Neither calculated nor measured, every value below is a machine-learned model's estimate of what the named method would find. Some random noise has been added.

The ML-estimated r2SCAN result for the interfacial dopant segregation energy of one Cr atom in an interstitial position in the interfacial region of Ga/Si(111) (remark: an idealized interface) is -1.7 eV.
ML-estimated r2SCAN puts the interfacial dopant segregation energy for Bi at a site normally held by Si at the Si(111) face beneath a layer of Mo (bcc) (remark: an idealized interface) at -0.77 eV.
Entry for the Al interstitial at the plane of contact between Re2P and Si(001) (remark: an idealized interface): ML-estimated r2SCAN segregation energy (negative when the best interface site is more stable than a site inside the semiconductor) = -2.46 eV.
With ML-estimated r2SCAN, the minimum segregation energy (interface minus semiconductor interior, at the most favourable site) for substitutional N at the buried interface of NbPt2 (relaxed from COD 1523673)-covered Si(111) (remark: an idealized interface) is -2.4 eV.
Estimated segregation energy (minimum dopant energy over interface sites minus its energy within the semiconductor) for one Co atom in an interstitial position sitting between the K film and the Si(001) surface (remark: an idealized interface) (ML-estimated r2SCAN): -0.59 eV.
For the best-site segregation energy (interface minus semiconductor interior) for the Tl/Ge(110) heterointerface hosting interstitial Al (remark: an idealized interface), the ML-estimated r2SCAN value is -2.30 eV.
At the ML-estimated r2SCAN level, the segregation energy per atom (most stable interface position minus a position inside the semiconductor) for amorphous Lu0.8Ti0.2O1.6 on Si(001) with the Au_i defect at the interface (remark: an idealized interface; a learned potential made the glass) is -1.4 eV.
In the case of interstitial Ru at the junction of amorphous Zr0.9Y0.1O1.95 and Si(001) (remark: an idealized interface; a learned potential made the glass), the segregation energy (final minus initial energy as the dopant leaves the semiconductor interior for the best interface site) from ML-estimated r2SCAN is -0.1 eV.
Based on ML-estimated r2SCAN, the minimum segregation energy (interface minus semiconductor interior, at the most favourable site) for the amorphous Y0.9Hf0.1O1.55/SiGe3(001) interface with S at an interstitial site (remark: an idealized interface; a learned potential made the glass) is estimated at -1.00 eV.
We report the ML-estimated r2SCAN segregation energy per atom (most stable interface position minus a position inside the semiconductor) for the Co interstitial at the interface of Si(110) with an overlayer of Sc3In (remark: an idealized interface) as -2.1 eV.
Note that the ML-estimated r2SCAN interfacial segregation energy for F at an interstitial site placed at the Hf-on-SiGe(001) interface (remark: an idealized interface) is -1.38 eV.
If you need the dopant segregation energy (best interface site relative to the semiconductor interior, negative if the interface is preferred) for TaGe2 on Si(001) with As substituting for Si at the interface (remark: an idealized interface), ML-estimated r2SCAN gives about -0.2 eV.
